ML estimates for real and hypothetical materials

When Ca$_3$RhGa$_3$Ge$_2$ in P-62m, #189 is calculated with ML-r2SCAN, the reflectance at 650 nm is 52 %.
When Pd2Al3 in R-3m is calculated with ML-r2SCAN, the reflectivity at the dip is 39 %.